amorphous As<sub>29</sub>Al<sub>14</sub>Se<sub>57</sub>
functional: ML-r²SCAN+D3
remark: a learned potential made the glass
predicted E<sub>gap</sub> (excl. tail states): 1.74 eV

amorphous As56Ga9Si3Se19Te13
functional: ML-HSE06
remark: a learned potential made the glass
predicted E<sub>gap</sub> (excl. tail states): 1.68 eV

amorphous 84.9SnO<sub>2</sub>–11.7Ta<sub>2</sub>O<sub>5</sub>–3.4MgO (mol%)
functional: ML-HSE06
remark: a learned potential made the glass
predicted band gap including tail states: 3.79 eV

amorphous 51.5La<sub>2</sub>O<sub>3</sub>–48.5SiO<sub>2</sub> (mol%)
functional: ML-HSE06
remark: a learned potential made the glass
predicted band gap including tail states: 5.37 eV

amorphous Y<sub>0.42</sub>Si<sub>0.31</sub>Ta<sub>0.27</sub>O<sub>1.329</sub>N<sub>0.397</sub>
functional: ML-HSE06
remark: a learned potential made the glass
predicted band gap including tail states: 3.99 eV

amorphous Ta<sub>0.44</sub>La<sub>0.3</sub>Si<sub>0.26</sub>O<sub>1.284</sub>N<sub>0.524</sub>
functional: ML-HSE06
remark: a learned potential made the glass
predicted band gap including tail states: 3.76 eV

amorphous Ge<sub>52</sub>Ga<sub>9</sub>Se<sub>39</sub>
functional: ML-r²SCAN+D3
remark: a learned potential made the glass
predicted E<sub>gap</sub> (excl. tail states): 1.36 eV

amorphous As<sub>23</sub>Ga<sub>8</sub>Si<sub>7</sub>S<sub>62</sub>
functional: ML-HSE06
remark: a learned potential made the glass
predicted E<sub>gap</sub> (excl. tail states): 2.68 eV

amorphous 54.8Ga<sub>2</sub>O<sub>3</sub>–38.7GeO<sub>2</sub>–6.5Sc<sub>2</sub>O<sub>3</sub> (mol%)
functional: ML-r²SCAN
remark: a learned potential made the glass
predicted band gap including tail states: 3.32 eV

amorphous Ga<sub>56</sub>Te<sub>42</sub>Sb<sub>2</sub>
functional: ML-HSE06
remark: a learned potential made the glass
predicted E<sub>gap</sub> (excl. tail states): 1.79 eV

amorphous 46.1MgO–41.6SiO<sub>2</sub>–7.9Al<sub>2</sub>O<sub>3</sub>–4.5La<sub>2</sub>O<sub>3</sub> (mol%)
functional: ML-HSE06
remark: a learned potential made the glass
predicted band gap including tail states: 5.43 eV

amorphous 67.5SiO<sub>2</sub>–25.2Ta<sub>2</sub>O<sub>5</sub>–4.6Y<sub>2</sub>O<sub>3</sub>–2.6La<sub>2</sub>O<sub>3</sub> (mol%)
functional: ML-r²SCAN
remark: a learned potential made the glass
predicted band gap including tail states: 3.97 eV

amorphous Te73Y27 oxynitride with 40% N
functional: ML-HSE06
remark: a learned potential made the glass
predicted band gap including tail states: 2.72 eV

amorphous Ge<sub>9</sub>Ga<sub>6</sub>Te<sub>62</sub>Se<sub>23</sub>
functional: ML-HSE06
remark: a learned potential made the glass
predicted E<sub>gap</sub> (excl. tail states): 1.38 eV

amorphous 93SiO<sub>2</sub>–3.7La<sub>2</sub>O<sub>3</sub>–3.2Al<sub>2</sub>O<sub>3</sub> (mol%)
functional: ML-HSE06
remark: a learned potential made the glass
predicted band gap including tail states: 5.99 eV

amorphous As<sub>39</sub>Sb<sub>14</sub>Si<sub>8</sub>Se<sub>39</sub>
functional: ML-r²SCAN+D3
remark: a learned potential made the glass
predicted E<sub>gap</sub> (excl. tail states): 1.52 eV

amorphous Ge41Sb23Te36
functional: ML-r²SCAN+D3
remark: a learned potential made the glass
predicted E<sub>gap</sub> (excl. tail states): 0.96 eV

amorphous 63Al<sub>2</sub>O<sub>3</sub>–31Ta<sub>2</sub>O<sub>5</sub>–6Ga<sub>2</sub>O<sub>3</sub> (mol%)
functional: ML-HSE06
remark: a learned potential made the glass
predicted band gap including tail states: 5.01 eV

amorphous Ga<sub>30</sub>Se<sub>47</sub>As<sub>23</sub>
functional: ML-HSE06
remark: a learned potential made the glass
predicted E<sub>gap</sub> (excl. tail states): 2.27 eV

amorphous La51Mg44Sr5 oxide
functional: ML-HSE06
remark: a learned potential made the glass
predicted band gap including tail states: 4.57 eV

amorphous Si<sub>0.45</sub>Y<sub>0.44</sub>Ta<sub>0.11</sub>O<sub>1.573</sub>N<sub>0.175</sub>
functional: ML-r²SCAN
remark: a learned potential made the glass
predicted band gap including tail states: 3.68 eV

amorphous Ge36Si8Te30S26
functional: ML-HSE06
remark: a learned potential made the glass
predicted E<sub>gap</sub> (excl. tail states): 1.70 eV

amorphous Mg<sub>0.85</sub>Al<sub>0.15</sub>O<sub>0.583</sub>N<sub>0.328</sub>
functional: ML-r²SCAN
remark: a learned potential made the glass
predicted band gap including tail states: 2.17 eV

amorphous S49Al23Sc19Ta9 oxynitride with 21% N
functional: ML-r²SCAN
remark: a learned potential made the glass
predicted band gap including tail states: 2.99 eV